compound & space group & theory & highest polar longitudinal frequency [cm-1] \\
\hline
barium hexatitanate (BaTi6O13) & C2/m & ML-r2SCAN & 882 \\
O6 Se2 Sn1 Sr1 & P21/c & ML-r²SCAN+U and HSE06 & 827 \\